Sc12Pt6In (Im-3), (100) surface | ML-DFT (r2SCAN) | γ_surf 1.42 J/m²
Ge–Si–O glass (26.7 at.% Ge, 6.7 at.% Si and 66.7 at.% O) | ML-r2SCAN+rVV10 (remark: a learned potential made the glass) | mass density 3.34 g/cm³